| Crystal | Functional | Density [g/cm³] |
|---|---|---|
| non-crystalline Al-Si-O (cation ratio Al:Si = 84:16) | an ML model of a learned potential | 2.82 |